A fitted model's guesses for known or invented materials

Fm-3m CoSi2(111) on P63/mmc BaNiO3(11-20) by ML-r2SCAN+rVV10 (remark: this method failed a lab check) -> separation work 2.4 J m⁻²